# ML estimates for real and hypothetical materials

ML-r2SCAN+rVV10 predicts that amorphous S22Sn4Se74 (remark: a learned potential made the glass) has a Young's modulus of 11 GPa.